crystal	symmetry	functional	result
CaSiAs2	I-42d	ML-r²SCAN+rVV10	Poisson ratio 0.347
LaY2Zr3In18	P4/nmm	ML-r2SCAN	elastic constant (C66) 36.7 GPa
C11H17NB	C2	ML-r²SCAN+rVV10	estimated gap slope with log volume 1.00 eV
CaLaIn2	Pmn21	ML-r2SCAN	interband ε2 (2 eV) 19.2